Values estimated by a neural network for materials that may not exist (not first-principles results):

At the ML-r²SCAN and r²SCAN+rVV10 level, Ga39Sb4As8P27 [#14] shows an electronic permittivity of 11.0. At the ML-HSE06 level, cesium strontium bromide (CsSrBr3) [#229] shows an electronic permittivity of 2.71. According to ML-r²SCAN and r²SCAN+rVV10, KLaSe2 [R-3m] has an electronic permittivity of 4.90. At the ML-HSE06, on the structure from r²SCAN level, MgAl2GeN4 [#31] shows an electronic permittivity in HSE06 of 4.27.